# Approximate values from a learned model for real and hypothetical materials (not simulated directly)

AsO(PO4) (P4/n), Te on As's site
functional: ML-DFT-HSE06
remark: further charges may be stable
transition level above valence band (+1/0): 3.38 eV

orthorhombic Rb2BaPuO5 (Immm), missing O atom (v_O)
functional: ML-DFT-HSE06
remark: further charges may be stable
transition level above valence band (+1/0): 2.23 eV

orthorhombic V2O5 (vanadium pentoxide) (Pmmn), substitutional F on the O site (F_O)
functional: ML-DFT-HSE06
remark: further charges may be stable
transition level above valence band (+1/0): 2.33 eV

spinel AgIn5S8, substitutional Mn on the In site (Mn_In)
functional: ML-DD-RSH-CAM
remark: further charges may be stable
transition level above valence band (+1/0): 0.31 eV

tetragonal Mg4TeSeS2 (I-42m), substitutional In on the Mg site (In_Mg)
functional: ML-DFT-HSE06
remark: further charges may be stable
transition level above valence band (+1/0): 2.74 eV

tetragonal ordered In0.5Sc0.5N (I-42d), interstitial H (H_i)
functional: ML-r2SCAN with HSE06 band edges
remark: further charges may be stable
transition level above valence band (+1/0): 2.46 eV

cubic ordered InAs0.25P0.75 (P-43m), substitutional O on the P site (O_P)
functional: ML-DD-RSH-CAM
remark: further charges may be stable
transition level above valence band (+1/0): 1.06 eV

hexagonal dysprosium oxide, substitutional N on the O site (N_O)
functional: ML-DFT-HSE06
remark: further charges may be stable; 4f levels left out
transition level above valence band (+1/0): 1.62 eV

K2LiAlH6 (R-3m), Dy on Li's site
functional: ML-DD-RSH-CAM
remark: further charges may be stable; 4f levels left out
transition level above valence band (+1/0): 3.89 eV

orthorhombic SrAgAsO4 (Cmcm), substitutional La on the Sr site (La_Sr)
functional: ML-DD-RSH-CAM
remark: further charges may be stable
transition level above valence band (+1/0): 4.95 eV

CaMgGe2O6 (C2/c), Co on Mg's site
functional: ML-r2SCAN with HSE06 band edges
remark: further charges may be stable
transition level above valence band (+1/0): 2.03 eV

CdZn3Be4Se8 (P-42m), V on Be's site
functional: ML-r2SCAN with HSE06 band edges
remark: further charges may be stable
transition level above valence band (+1/0): 1.32 eV

Zn3GaAlSe6 (R3), Ni on Zn's site
functional: ML-r2SCAN with HSE06 band edges
remark: further charges may be stable
transition level above valence band (+1/0): 0.29 eV

orthorhombic LaF3 (lanthanum fluoride) (Pnma), substitutional Zr on the La site (Zr_La)
functional: ML-DFT-HSE06
remark: further charges may be stable
transition level above valence band (+1/0): 7.37 eV

LiY2OsO6 (P21/c), Fe on Li's site
functional: ML-DFT-HSE06
remark: further charges may be stable
transition level above valence band (+1/0): 2.31 eV

orthorhombic Hg2ZnS3 (Cmc21), substitutional F on the S site (F_S)
functional: ML-DFT-HSE06
remark: further charges may be stable
transition level above valence band (+1/0): 1.27 eV